Rough figures, taken from calculations and perturbed at random.

If approximate DFT-HSE06 is used for indium sitting on aluminum or gallium sites where the AlN layer meets the underlying GaN(0001) (2.85×10¹⁴ per cm²), the resulting relative energy (Ga site in bulk-like GaN vs. main interface site) is 0.11 eV.
In the case of selenium incorporated interstitially in an amorphous Ti0.50(Si,Ge)0.50 film contacting Si0.5Ge0.5 (site 2 of sample 21, with 2 titanium, 4 germanium and 2 silicon neighbors), the dopant segregation energy referenced to the bulk from approximate r2SCAN (VASP, relaxed) is about -2.6 eV.
As for a BiI3/In2Se3-oct van der Waals heterostructure (remark: this method failed a lab check: barrier for holes), the barrier height for holes going from In2Se3-oct to BiI3 with approximate r2SCAN+rVV10 with HSE06 band edges comes out at -0.39 eV.
The approximate r2SCAN with hybrid band edges prediction for the barrier height for electrons going from InGaAs2 to B2O3 of the amorphous B2O3/InGaAs2 interface (remark: a learned potential made the glass; this method failed its lab check) is 5.5 eV.
